Neither calculated nor measured, every value below is a machine-learned model's estimate of what the named method would find. Some random noise has been added.

Note on Ag(001) on MgF2(100) (rutile structure) with O at 1.10 monolayer coverage trapped beneath the film (remark: not checked against measurements): film-substrate work of separation (including relaxation, with the impurity remaining on the surface where it is more stable) with ML-predicted r2SCAN is 0.32 J/m².
Entry for an overlayer of Cr(110) on Ta-ended TaN(0001) (tungsten carbide structure) with 1.3e15 atoms/cm² of N at the buried interface (remark: this method has passed no lab check, and failed one on pairs that react): ML-predicted r2SCAN+rVV10 relaxed work of separation = 3.7 J/m2.
Q: What is the ML-predicted HSE06 binding energy (drop in energy from two distant neutral defects to one neutral pair) for Nb substituting for Ge in the first coordination shell of N on the O sublattice in GeO2 (P42/mnm)? A: 2.6 eV.
In the case of a single H interstitial at the junction of amorphous SiO1.22N0.52 and Si(001) (remark: an idealized interface; a learned potential made the glass), the interface segregation energy from ML-predicted r2SCAN is -1.6 eV.
Turning to the V_Ga defect paired with a single Au atom replacing Ga at nearest-neighbour distance in In0.5Ga0.5As, with In and Ga in alternate (001) planes (the real alloy is mostly random), the ML-predicted HSE06 pairing energy (isolated neutral defects minus neutral pair, positive if bound) amounts to 0.5 eV.
